# Machine-learning estimates for possibly hypothetical materials (not calculations)

At the ML-DFT-r2SCAN level, Tl<sub>6</sub>UO<sub>12</sub> (R-3) shows an ε<sub>∞</sub> of 6.52.
According to ML-DFT-r2SCAN, K<sub>6</sub>CdO<sub>4</sub> (P6<sub>3</sub>mc) has an electronic contribution to the dielectric constant from r2SCAN of 3.15.
At the ML-DFT-r2SCAN level, SrCa2ZnO4 (Cmcm) shows an ε<sub>∞</sub> of 3.62.
At the ML-r2SCANh level, MgSc2O4 (Cmc21) shows an ε<sub>∞</sub> of 3.94.
According to ML-DFT-HSE06, Ba<sub>2</sub>LaGa<sub>2</sub>O<sub>10</sub> (Cmmm) has an ε<sub>∞</sub> of 3.81.
At the ML-DFT-HSE06 level, Ba<sub>3</sub>Y<sub>2</sub>O<sub>5</sub>F<sub>2</sub> (I4/mmm) shows an ε<sub>∞</sub> of 3.25.
At the ML-DFT-HSE06 level, SrCu<sub>10</sub>O<sub>6</sub> (I-43m) shows an ε<sub>∞</sub> of 5.49.
According to ML-r2SCAN and r2SCAN+rVV10, Tl9SiGe3Te3S9 (Imm2) has an ε<sub>∞</sub> of 8.3.
According to ML-DFT-r2SCAN, CuGeTeS (Cc) has an electronic contribution to the dielectric constant from r2SCAN of 13.8.
At the ML-DFT-HSE06 level, Cs<sub>14</sub>NaV<sub>8</sub>Cl<sub>28</sub>F<sub>18</sub> (C2/m) shows an ε<sub>∞</sub> of 2.62.
According to ML-DFT-HSE06, CuCdSbSe<sub>3</sub> (Cc) has an ε<sub>∞</sub> of 9.6.
According to ML-HSE06, on the structure from r2SCAN, Hf4Sc10Ti6O35 (P-1) has an ε<sub>∞</sub> of 4.75.